Surrogate-model predictions for real and hypothetical materials (not calculations)

With ML-r²SCAN+rVV10, we obtain for amorphous Si73Sr14Zn13 oxide (remark: a learned potential made the glass) a Young's modulus of 62 GPa.

With ML-r²SCAN+U, we obtain for MnGeTeO₆ in Fmmm (remark: without LO-TO splitting) a highest zone-center phonon frequency of 769 cm⁻¹.

Calculations on the dilute limit of Cu doping in iridium (Ir) in Fm3̄m with ML-r2SCAN meta-GGA yield a heat of solution from its element of 0.48 eV.

With ML-r2SCAN meta-GGA, we obtain for Y₂BaS₄ in Pca2₁ a formation energy of -2.45 eV per atom.

Calculations on Au₂Mo₆Ag₃Fe₉N₅ in Pmmn with ML-r2SCAN meta-GGA (remark: without LO-TO splitting) yield a highest zone-center phonon frequency of 684 cm⁻¹.

With ML-HSE06 hybrid DFT, we obtain for Ag2SnSiS4 in Pmn21 a predicted band gap of 2.36 eV.

Calculations on the Ta/InAs(001) interface with ML-r2SCAN meta-GGA yield an interface energy of 0.11 J/m².

With ML-r2SCAN meta-GGA, we obtain for Ta₂Ti₃ in P3m1 a bulk modulus of 141 GPa.